Read every value below as a machine-learned estimate of what the stated method would give, not as a calculation or measurement. Some random noise has been added.

The ML-estimated HSE06 functional places the vacancy-dopant cluster binding energy (amount by which the neutral cluster lies below all its isolated neutral parts) for a vacant site bordered by three N in substitutional positions in silicon at 7.5 eV.
The short answer is that the ML-estimated HSE06 neutral-pair binding energy (positive when the pair is more stable than its separate neutral parts) for substitutional Ga as a nearest neighbour of Na at an interstitial site in Si (Fd-3m) is 1.9 eV.
For the Be-on-Si substitution with the Cu_Si substitutional defect as its nearest neighbour in silicon, the binding energy (separated minus paired, all defects neutral) at the ML-estimated HSE06 level of theory is 1.06 eV.
We report the ML-estimated HSE06 pair binding energy (energy of the isolated neutral defects minus that of the neutral pair) for a defect pair in SiGe, ordered as zinc blende (the real alloy is random) with La at a site normally held by Ge next to substitutional P on the Si site as 2.4 eV.
Evaluating the complex binding energy (sum of the two neutral formation energies minus that of the neutral pair) for the Be_Ge substitutional defect in the first coordination shell of one vanadium atom in an interstitial position in SiGe with ML-estimated HSE06 gives 2.27 eV.
System: Sb on a host lattice site with an extra Pt atom between lattice sites as its nearest neighbour in Ge; functional: ML-estimated HSE06; neutral-state binding energy: 0.5 eV.
